None of the values below was calculated or measured; each is a machine-learned estimate of what the named method would yield. Some random noise has been added.

The surrogate r2SCAN value of the segregation energy (dopant energy at the best interface site minus that inside the semiconductor) for a substitutional N atom placed at the Ca5Ge3-on-Si(001) interface (remark: an idealized interface) is -3.0 eV.
Surrogate r2SCAN puts the bulk-to-interface segregation energy for one Al atom in an interstitial position at the interface of Si(001) with an overlayer of NbAu2 (remark: an idealized interface) at -2.82 eV.
Surrogate r2SCAN puts the interface segregation energy (referenced to the dopant inside the semiconductor, negative if the best interface site attracts it) for Al at a site normally held by Si sitting between the Ir film and the Si(111) surface (remark: an idealized interface) at -1.2 eV.
The segregation energy per dopant atom for substitutional Mg on the Ge site at the buried interface of Ti2Cu3-covered Ge(001) (remark: an idealized interface), according to surrogate r2SCAN, is -1.8 eV.
Q: What is the surrogate r2SCAN segregation energy (energy change on moving the dopant from inside the semiconductor to its most stable interface site) for substitutional Se on the Ge site placed at the Mo3Si (A15)-on-Ge(001) interface (remark: an idealized interface)? A: -2.05 eV.
The short answer is that the surrogate r2SCAN interfacial segregation energy for Ge at a site normally held by Si at the boundary between Si(001) and a film of Pt2Ge (Fe2P type) (remark: an idealized interface) is 0.13 eV.
The surrogate r2SCAN data give the best-site segregation energy for a single Bi atom replacing Ge sitting between the RhSi film and the Ge(110) surface (remark: an idealized interface) as -1.1 eV.
Based on surrogate r2SCAN, the best-site segregation energy (interface minus semiconductor interior) for a substitutional Te atom at an interface site in the Er5Si3/SiGe(001) stack (remark: an idealized interface) is estimated at about -2.8 eV.
With surrogate r2SCAN, the dopant segregation energy for interstitial Ru at the Si(110) face beneath a layer of Ti (remark: an idealized interface) is about -2.37 eV.
With surrogate r2SCAN, the segregation energy (minimum dopant energy over interface sites minus its energy within the semiconductor) for As on the Si sublattice in the interfacial region of PdGa/Si(110) (remark: an idealized interface) is about -0.9 eV.
Surrogate r2SCAN | a single N interstitial at the junction of amorphous Zn0.7Zr0.3O1.3 and Si(001) (remark: an idealized interface; a learned potential made the glass) | segregation energy (minimum dopant energy over interface sites minus its energy within the semiconductor) | -1.9 eV
Turning to interstitial Ru located at the Si(001)/CuAl2 boundary (remark: an idealized interface), the surrogate r2SCAN dopant segregation energy amounts to -2.58 eV.
Checked the surrogate r2SCAN segregation energy (energy change on moving the dopant from inside the semiconductor to its most stable interface site) for As occupying one Si site at the interface of V3Pd on Si(110) (remark: an idealized interface) and got -0.48 eV.
When an extra Al atom between lattice sites where Ir (fcc) meets Si(110) (remark: an idealized interface) is treated with surrogate r2SCAN, the segregation energy (minimum dopant energy over interface sites minus its energy within the semiconductor) is -3.3 eV.
With exchange and correlation described by surrogate r2SCAN, the best-site segregation energy for LaIr2 (relaxed from COD 2310884) on Ge(001) with substitutional P on the Ge site at the interface (remark: an idealized interface) is -1.6 eV.
The surrogate r2SCAN number for the dopant segregation energy of Ru at an interstitial site in the interfacial region of ScGa2/Si(001) (remark: an idealized interface) is -1.66 eV.
The entry for Li at an interstitial site at the interface between Os and Si(110) (remark: an idealized interface) records the surrogate r2SCAN dopant segregation energy as -1.0 eV.
For substitutional Be on the Si site at the SiGe(001) face beneath a layer of CoSi2 (remark: an idealized interface), the surrogate r2SCAN interface segregation energy (referenced to the dopant inside the semiconductor, negative if the best interface site attracts it) is -0.6 eV.
